Estimated by a model fitted to DFT

* interface between Y(0001) and aluminium diboride-type YB$_{2}$(10−11): ML-r2SCAN+rVV10 (remark: this method has passed no lab check, and failed one on pairs that react) interfacial cleavage energy 2.57 J m-2
* Nb$_{3}$Se$_{4}$(10-10)/MgTe$_{2}$(110): ML-r2SCAN+rVV10 (remark: this method failed a lab check: work of separation) work of separation (WoS) 1.2 J m-2